Machine-learning estimates, not calculations

Within surrogate HSE06, N substituting for O adjacent to a vacant Cu site in Cu2O in Pn-3m is found to have a fixed-charge binding energy (q = -2) of -0.88 eV. Interstitial Ta with charge +4 in InGaZnO4 (ordered crystalline) was studied in ML-r2SCAN, where its diffusion barrier equals 1.47 eV. Within surrogate HSE06, the B_Hf substitutional defect adjacent to substitutional Sc on the Hf site in HfZrO4 in Pc (an ordered alloy) (remark: shallow levels aren't counted) is found to have a +1/0 thermodynamic level (from VBM) of 0.7 eV. Within ML-estimated HSE06, Sb at a site normally held by Al in the first coordination shell of the O-on-N substitution in wurtzite AlN is found to have an energy released by the reaction O_N(+1) + Sb_Al(+2) → O_N–Sb_Al(+3) of -1.69 eV.